| compound | method | remark | electron barrier from the first layer into the second [eV] |
|---|---|---|---|
| In0.9375Al0.0625As0.8125Sb0.1875/InAs0.9375P0.0625 on InP(001) | ML-HSE06 with spin–orbit coupling | this method failed a lab check | -0.10 |
| In0.25Al0.75As0.375P0.625/GaAs0.5625P0.4375 on In0.375Al0.625As(001) | ML-HSE06 with spin–orbit coupling | this method failed a lab check | -0.01 |
| junction between InAs and GaAs, pseudomorphic on Si0.95Ge0.05(001) | ML-HSE06 with spin–orbit coupling | this method failed a lab check | 0.65 |
| junction between Al0.6875Ga0.3125P and In0.1875Al0.8125As0.1875P0.8125, pseudomorphic on AlAs0.1875P0.8125(110) | ML-HSE06 with spin–orbit coupling | this method failed a lab check | -0.14 |
| InAs0.8125P0.1875/In0.8125Al0.1875As on InP(001) | ML-HSE06 with spin–orbit coupling | this method failed a lab check | 0.18 |
| junction between In0.4375Al0.5625As0.4375P0.5625 and Si0.5Ge0.5, pseudomorphic on GaAs(110) | ML-HSE06 with spin–orbit coupling | this method failed a lab check | -0.19 |
| In0.0625Ga0.9375Sb/InAs0.5P0.5 on Al0.9375Ga0.0625Sb(110) | ML-HSE06 with spin–orbit coupling | this method failed a lab check | -0.72 |
| junction between In0.75Ga0.25As0.8125Sb0.1875 and In0.1875Ga0.8125As0.1875Sb0.8125, pseudomorphic on GaSb(001) | ML-HSE06 with spin–orbit coupling | this method failed a lab check | 0.54 |
| junction between Si0.75Ge0.25 and Si0.65625Ge0.25Sn0.09375, pseudomorphic on Si0.25Ge0.75(001) | ML-HSE06 with spin–orbit coupling | this method failed a lab check | 0.22 |
| InAs/In0.6875Ga0.3125P on InP(110) | ML-HSE06 with spin–orbit coupling | this method failed a lab check | 0.34 |
| junction between InAs0.125P0.875 and In0.875Ga0.125As0.3125P0.6875, pseudomorphic on InP0.9375Sb0.0625(110) | ML-HSE06 with spin–orbit coupling | this method failed a lab check | -0.09 |
| junction between InP and In0.3125Al0.4375Ga0.25As0.5Sb0.5, pseudomorphic on InP(001) | ML-HSE06 with spin–orbit coupling | this method failed a lab check | 0.48 |